ML-r2SCAN gives P2O5 [Cmcm] an estimated bandgap volume deformation potential αV of -2.90 eV.

ML-r2SCAN gives LiGeYO4 [I-4, no. 82] (for T = 300 K) a lattice thermal conductivity at a grain size of 100 nm of 5.1 W/m·K.